- La1 Ni1 Sc1 (space group No. 129): ML-r²SCAN reflectivity (650 nm) 53.2 %
- Al4 Rh6 Y1 (space group No. 187): ML-r²SCAN reflectivity (650 nm) 58.0 %
- Al21 N8 Pt6 Ti2 Zr15 (space group No. 65): ML-r²SCAN reflectivity (650 nm) 54.6 %
- Al4CuGe (space group I4/mcm): ML-r²SCAN reflectivity (650 nm) 66.7 %
- N1 V3 (space group No. 156): ML-r²SCAN reflectivity (650 nm) 59.3 %
- Ba2 Ge4 Pt1 Rh3 (space group No. 115): ML-r²SCAN reflectivity (650 nm) 55.3 %
- B2 C1 Ni2 Tb1 (space group No. 139): ML-r²SCAN reflectivity (650 nm) 51.3 %
- Co1 Cu5 Ti6 (space group No. 65): ML-r²SCAN reflectivity (650 nm) 48.3 %
- Mg3Sc2Zn6Fe3B (space group Pm-3m): ML-r²SCAN reflectivity (650 nm) 56.5 %
- Fe3 Mn2 Zn3 (space group No. 47): ML-r²SCAN reflectivity (650 nm) 59.0 %
- Ga1 Pt1 Sr1 (space group No. 109): ML-r²SCAN reflectivity (650 nm) 55.4 %
- Ir4 Mg3 Ti2 (space group No. 10): ML-r²SCAN reflectivity (650 nm) 54.0 %